## HfSiAlOxNy glass (Hf:Si:Al = 36:33:31, O:N = 75:25)
ML-r²SCAN+rVV10 results
remark: a learned potential made the glass
formation energy per atom: -2.78 eV/atom

## monoclinic Cr2Mn3Li3P4O20 in P21
ML-r²SCAN+U results
incompressibility: 103 GPa

## Al in P63/mmc, dilute Ba solute
ML-r2SCAN results
E_sol relative to the pure solute element: 2.82 eV

## CoAl2O4 in Fd-3m
ML-r²SCAN+U results
remark: without LO-TO splitting
maximum zone-center phonon frequency (no LO-TO splitting): 773 1/cm

## tetragonal Mg3CaP4O14 in I-4, temp. 300 K
ML-r2SCAN results
lattice contribution to thermal conductivity in the isotopically pure limit: 2.51 W/(m K)

## InAs–amorphous SnxSi1−xO2 (x = 0.7) interface
ML-r²SCAN with hybrid band edges results
remark: a learned potential made the glass; this method failed a lab check
ΔEc (Sn0.7Si0.3O2 relative to InAs): 0.98 eV

## P63/mmc WSe2(0001) on P63mc AlN(11-20), fit 3
ML-r²SCAN+rVV10 with HSE06 band edges results
valence band offset ΔEv (positive if lower in AlN): 1.61 eV

## K2As(SSb4)2·6H2O in P21/c, neutral H vacancy, H-rich
ML-r2SCAN results
formation energy: 1.03 eV